# Estimates from a network trained on simulations (not first-principles results)

(Al2O3)0.338(ZnO)0.561(Nb2O5)0.101 glass by ML-r²SCAN (remark: a learned potential made the glass) → static dielectric constant 12.3
monolayer PtTe2 on TiS2 by ML-r2SCAN+rVV10 → unrelaxed work of separation 0.31 J/m²
(ZrO2)0.604(B2O3)0.154(HfO2)0.213(Nb2O5)0.03 glass by ML-r²SCAN (remark: a learned potential made the glass) → static dielectric constant 17.6
Pt(001) bonded to YAlO3(010) by ML-r2SCAN+rVV10 with HSE06 band edges → electron barrier 4.59 eV
monolayer α-In2Se3 (octahedral In down)/WSi2(110) by ML-r2SCAN+rVV10 with HSE06 band edges (remark: this method failed a lab check) → electron barrier -0.48 eV
Ni alloyed with Nb (T = 450 K) by ML-r²SCAN → free energy of segregation to grain boundaries -0.62 eV
CaTaO2N in Pmc2_1, #26, (110) slab by ML-r2SCAN+rVV10 → ionization energy 5.47 eV
ordered Hf0.5Zr0.5O2 in Cmmm, #65, Hf vacancy (V_{Hf}) by ML-HSE (remark: further charges may be stable) → transition level above valence band (+1/0) 0.92 eV
La5GeS4 in I4/m, #87, S hopping between interstitial positions, path: the easiest by ML-r2SCAN on a learned potential's paths → migration barrier 0.82 eV
GdSi on AlGaN2(10-10) by ML-r2SCAN with HSE06 band edges (remark: this method failed a lab check; 4f levels left out) → electron barrier 1.68 eV
a-SiO2/a-HfO2 interface with Gd–Zr oxide interlayer (cation ratio 50:50, total cation dose 3.6×10¹⁴ cm⁻²) by ML-r²SCAN (remark: a learned potential made the glass; this method failed a lab check; the HfO2 is largely crystalline) → threshold shift -0.257 V
Zn(IO3)2 in P-1, #2, Zn–O exchange defect, charge: 0 by ML-r²SCAN → energy to exchange two nearby atoms 4.55 eV